Estimates from a network trained on simulations for possibly hypothetical materials (not simulated directly):

K4Nb8SiO34P4 in P-4m2, tetragonal was studied in ML-DFT (r2SCAN), where its predicted band-gap energy equals 2.66 eV.

RuCo5Zr6 in Cmmm, orthorhombic was studied in ML-DFT (r2SCAN), where its modulus of elasticity in shear equals 71 GPa.

CeKRb2Cl6 in P2_1/c, monoclinic was studied in ML-r2SCAN+U+rVV10, where its conduction-band effective mass equals 48 m₀.

a film of Sb (0001) on Bi2Se3O10 (110) was studied in ML-r2SCAN+rVV10 with HSE06 band edges (remark: this method failed a lab check), where its barrier height ΦBn equals 1.13 eV.

Within ML-r2SCAN+rVV10, without spin-orbit coupling, over all directions, Cd2P2O7 in C2/m, monoclinic is found to have a conduction-band effective mass of 0.42 m₀.

Within ML-DFT (r2SCAN), NbOF3 in Cc, monoclinic is found to have a static dielectric constant κ of 11.2.

The (110) surface of Tb2CuTi4O12 in P-1 (from the bulk band edges) was studied in ML-hybrid DFT (HSE06) (remark: 4f levels left out), where its ionization potential (IP) equals 7.49 eV.

Within ML-r2SCAN+rVV10, SnSe monolayer supported on PdBi2 is found to have an energy per unit area to separate the interface into unrelaxed slabs of 0.46 J m⁻².

Within ML-r2SCAN+rVV10, melt-quenched amorphous Sn–Ge–Te–S (20 at.% Sn, 40 at.% Ge, 20 at.% Te and 20 at.% S) (remark: a learned potential made the glass) is found to have a ρ of 5.18 g/cm^3.

Mg3Tm in Fm-3m, cubic was studied in ML-DFT (r2SCAN), where its Drude plasma energy ħΩ_p equals 4.99 eV.

Within ML-DFT (r2SCAN), Ga2Cd3P2Se2S in Imm2, orthorhombic is found to have an ion-clamped dielectric constant (r²SCAN) of 7.45.

Within ML-hybrid DFT (HSE06), the (101) surface of BeCu2SiS4 in I-42m, tetragonal (from the bulk band edges) is found to have an ionization potential (IP) of 6.11 eV.

MoLaAs3 in R3c, rhombohedral was studied in ML-DFT (r2SCAN), where its incompressibility equals 93 GPa.

amorphous As27Ge4Se55S14 was studied in ML-r2SCAN+rVV10 (remark: a learned potential made the glass), where its formation energy equals -0.04 eV/atom.

the interface of In0.75Ga0.25As0.8125Sb0.1875 with CdS, strained to Ge (110) was studied in ML-HSE06+SOC (remark: this method failed a lab check), where its conduction-band edge of CdS above that of In0.75Ga0.25As0.8125Sb0.1875 equals -0.02 eV.

a film of TiSi (001) on K2Te (111) was studied in ML-r2SCAN+rVV10 with HSE06 band edges (remark: this method failed a lab check), where its barrier height ΦBn equals 0.58 eV.

tetragonal HfO2 (101)/Mo2C (111) was studied in ML-r2SCAN+rVV10 (remark: this method failed a lab check), where its ideal work of separation (W_sep) equals 2.23 J m⁻².

Ba4RhNbO8 in Cmmm was studied in ML-DFT (r2SCAN), where its modulus of elasticity in shear equals 59 GPa.

Within ML-r2SCAN+rVV10, ZrTe3 (001)/rhombohedral MoS2 (0001) (remark: this method failed a lab check) is found to have an ideal work of separation (W_sep) of 0.31 J m⁻².

Within ML-DFT (r2SCAN), the (111) surface of V3Ge2 in Cmcm, orthorhombic is found to have an electron work function of 4.45 eV.

ScNi2BiO6 in R3, rhombohedral was studied in ML-r2SCAN+U, where its conduction-band effective mass equals 0.51 m₀.

Within ML-RPBE, the (112) surface of Sn10Mn3Hf9 in C2/c, monoclinic is found to have a H adsorption energy (RPBE) of -0.88 eV.

YSb on a Si (110) substrate was studied in ML-r2SCAN with HSE06 band edges (remark: this method failed a lab check), where its barrier height ΦBn equals 0.55 eV.

Within ML-DFT (r2SCAN), ZrTh3Na4K4F24 in P-3, trigonal is found to have a conduction-band effective mass of 35 m₀.